Rough figures, taken from calculations and perturbed at random.

Q: What is the approximate HSE06 ΔEm for 3D migration for As interstitial migration in fluorite-type CaF2 (q=+3) (remark: 3 of the search's elastic bands or relaxations gave no result, which could hide a lower path; r2SCAN's barrier changed by -0.37 eV from the smaller supercell to the larger, so it may not be converged in the cell's size; The lowest form's or the saddle's largest moves, in the smaller cell and then in HSE06, add up to over 0.8 Å, so HSE06's value is less sure)? A: 2.1 eV.
The table lists the approximate r2SCAN interfacial segregation energy relative to bulk Si0.5Ge0.5 for Be in place of Ge or Si at the interface of Si0.5Ge0.5 on Si(110) (0.6×10¹⁴ per cm²) (remark: the alloy is an ordered stand-in) as 0.14 eV.
The predicted ΔEm for 3D migration for Na migration by the interstitial mechanism in ZrO2 (P42/nmc, tetragonal, charge +1) (remark: With this defect the whole of the smaller supercell can distort from the tetragonal structure, and fall in r2SCAN by 0.2 eV; The lowest form's or the saddle's largest moves, in the smaller cell and then in HSE06, add up to over 0.8 Å, so HSE06's value is less sure), using approximate r2SCAN, is about 2.98 eV.
The binding energy of the complex (isolated defects minus complex) for Ca_Ga^0 + Zr_Ga^1+ -> (Ca_Ga–Zr_Ga)^1+ obtained with approximate r2SCAN for Ca_Ga–Zr_Ga in monoclinic Ga2O3 is 0.28 eV.
